Machine-learning estimates for real and hypothetical materials (not calculations).

At the ML-r²SCAN level, Fr₂PoBr₄Cl₂ (space group I4/mmm, tetragonal) shows an ion-clamped dielectric constant (r²SCAN) of 3.7.
At the ML-HSE06 level, ScTi₂O₅ (space group Cc, monoclinic) shows an ion-clamped dielectric constant of 5.4.
According to ML-HSE06, Al₆CrFe₃Sn₆O₁₉ (space group P1̄, triclinic) has an ion-clamped dielectric constant of 4.4.
At the ML-HSE06, on the structure from r2SCAN+U level, SnV3O9 (space group Cc) shows an ion-clamped dielectric constant of 3.9.
According to ML-r²SCAN, LaZn2NbN4 (space group P3121) has an ion-clamped dielectric constant (r²SCAN) of 7.1.
At the ML-r²SCAN level, TlCoO₂ (space group C2, monoclinic) shows an ion-clamped dielectric constant (r²SCAN) of 7.3.
At the ML-r²SCAN level, NaAgSnS₃ (space group Cc, monoclinic) shows an ion-clamped dielectric constant of 5.3.
At the ML-r²SCAN level, Y₂Ag₃BiS₆ (space group C2/m, monoclinic) shows an ion-clamped dielectric constant of 9.